Compound	Symmetry	Case	Method	Tunnelling percent of conductivity
ZnAuF5	P-1	at 300 K	ML-r2SCAN meta-GGA	12.9
Cs3Na2DyMo2O12	P2/c	at 300 K	ML-r2SCAN meta-GGA	39.2
Gd(SH)3	P6_3/m	at 300 K	ML-r2SCAN+rVV10	12.5
Li3Ru2F9	P6_3/mmc	at 300 K	ML-r2SCAN+rVV10	16.7
indium(II) sulfide	P-6m2	at 300 K	ML-r2SCAN+rVV10	0.0
AuGaS2	P6_3/mmc	at 300 K	ML-r2SCAN meta-GGA	1.6
CdBeSe2	Pna2_1	at 300 K	ML-r2SCAN meta-GGA	2.0
Mg2PdO4	Pbam	at 300 K	ML-r2SCAN meta-GGA	1.8
manganese(II) niobate	C2/m	at 300 K	ML-r2SCAN+U	12.1
NaBaThF7	Pnma	at 300 K	ML-r2SCAN meta-GGA	31.7
Rb3Lu2Br9	R-3c	at 300 K	ML-r2SCAN+rVV10	42.6
Eu4OBr6	P6_3mc	at 300 K	ML-r2SCAN+rVV10	25.8
Ba3Mg2VO9	P63	at 300 K	ML-r2SCAN+U	18.5
Ca2NiN2	I4/mmm	at 300 K	ML-r2SCAN meta-GGA	1.3
Mg3Se2S	Immm	at 300 K	ML-r2SCAN meta-GGA	5.1
ZnBeS2	Pna2_1	at 300 K	ML-r2SCAN meta-GGA	0.9
Sr2As2Se6	R-3	at 300 K	ML-r2SCAN+rVV10	17.8
Sr2GeO2S2	P21/m	at 300 K	ML-r2SCAN+rVV10	6.1
Cu4MgZnSn2S8	C2	at 300 K	ML-r2SCAN meta-GGA	2.4
LaAgMoWO8	P1	at 300 K	ML-r2SCAN meta-GGA	29.9
SrZn2N2	P-3m1	at 300 K	ML-r2SCAN meta-GGA	2.2
BaZn(PO4)F2	P2_1/c	at 300 K	ML-r2SCAN+U	32.2
MnTi2O5	C2/c	at 300 K	ML-r2SCAN+U	13.8
Bi2Ni2S5	C2/m	at 300 K	ML-r2SCAN meta-GGA	10.1
Y3O4	Pbcm	at 300 K	ML-r2SCAN+U	9.9
MgHg3Te4Se6	C2/m	at 300 K	ML-r2SCAN+rVV10	23.3
Nd2BaO4	C2/m	at 300 K	ML-r2SCAN meta-GGA	8.5
La2RhInO6	P2_1/c	at 300 K	ML-r2SCAN meta-GGA	9.1
Sr3MoSe6	P2_1/c	at 300 K	ML-r2SCAN meta-GGA	27.9
CsZnBe3F9	P-6c2	at 300 K	ML-r2SCAN meta-GGA	41.1
CsAuO3	I4/mmm	at 300 K	ML-r2SCAN+rVV10	4.5
Ba3TeO6	P21/c	at 300 K	ML-r2SCAN meta-GGA	34.3